# Approximate values from a learned model for known or invented materials

## Lu₂WC₂ (space group C2/c)
ML-r²SCAN results
bulk modulus: 155 GPa